Machine-learning estimates, not calculations

Im-3m Ta(111) on C2/m Ni3Sn4(001) by estimated r2SCAN+rVV10 → work of separation 3.33 J/m²
LaGaO3(100) (orthorhombic perovskite type)/Zn(0001) interface by estimated r2SCAN+rVV10 (remark: this method failed a lab check: a work of adhesion's change between two substrates) → work of separation 0.82 J/m²
LaSn3(100) (Pm-3m)/Ti(0001) (P63/mmc) by estimated r2SCAN+rVV10 → work of separation 2.98 J/m²
LaSe(100) (Fm-3m)/AlSb(100) (F-43m) by estimated r2SCAN+rVV10 (remark: this method failed a lab check: work of separation) → work of separation 1.32 J/m²
TiSi(110) (Pnma)/TiRe(110) (Pm-3m) by estimated r2SCAN+rVV10 → work of separation 4.27 J/m²
BaPd(010) (Cmcm)/PbS(110) (Fm-3m) by estimated r2SCAN+rVV10 (remark: this method failed a lab check: work of separation) → work of separation 1.01 J/m²
BaF2(110) (fluorite type)/Pd(001) interface by estimated r2SCAN+rVV10 (remark: this method failed a lab check: a work of adhesion's change between two substrates) → work of separation 0.54 J/m²
SnSb2Te4(0001) (R-3m)/Si(111) (Fd-3m) by estimated r2SCAN+rVV10 → work of separation 1.06 J/m²